{"compound": "a-Al2O3 with a Ti3Mn metal gate", "method": "ML-r²SCAN", "remark": "a learned potential made the glass; this method failed a lab check", "effective metal work function [eV]": 3.67}
{"compound": "HfSi3 on amorphous HfO2", "method": "ML-r²SCAN", "remark": "a learned potential made the glass; this method failed a lab check", "effective metal work function [eV]": 3.85}
{"compound": "crystalline MoTiC2 on amorphous ZrO2", "method": "ML-r²SCAN", "remark": "a learned potential made the glass; this method failed a lab check", "effective metal work function [eV]": 4.19}
{"compound": "a-ZrO2 with a LuTa metal gate, with 4.5 O/nm² at the interface", "method": "ML-r²SCAN", "remark": "a learned potential made the glass; this method failed a lab check", "effective metal work function [eV]": 3.50}
{"compound": "Ta on amorphous HfSiO4", "method": "ML-r²SCAN", "remark": "a learned potential made the glass; this method failed a lab check", "effective metal work function [eV]": 4.11}
{"compound": "a-Al2O3 with a largely disordered Tl3Mg metal gate", "method": "ML-r²SCAN", "remark": "a learned potential made the glass; this method failed a lab check", "effective metal work function [eV]": 3.62}
{"compound": "a-SiO2 with a crystalline Hf3TiN4 metal gate", "method": "ML-r²SCAN", "remark": "a learned potential made the glass; this method failed a lab check", "effective metal work function [eV]": 4.75}
{"compound": "crystalline TiTaN2 on amorphous Al2O3 with 2 O/nm² between them", "method": "ML-r²SCAN", "remark": "a learned potential made the glass; this method failed a lab check", "effective metal work function [eV]": 4.06}
{"compound": "a-HfSiO4 with a crystalline Ag3Ti metal gate", "method": "ML-r²SCAN", "remark": "a learned potential made the glass; this method failed a lab check", "effective metal work function [eV]": 4.17}
{"compound": "a-Al2O3 with an Ag3Hf metal gate, with 7 O/nm² at the interface", "method": "ML-r²SCAN", "remark": "a learned potential made the glass; this method failed a lab check", "effective metal work function [eV]": 4.85}
{"compound": "a-SiO2 with a La metal gate", "method": "ML-r²SCAN", "remark": "a learned potential made the glass; this method failed a lab check", "effective metal work function [eV]": 3.18}
{"compound": "a-Al2O3 with an AuLa metal gate", "method": "ML-r²SCAN", "remark": "a learned potential made the glass; this method failed a lab check", "effective metal work function [eV]": 3.43}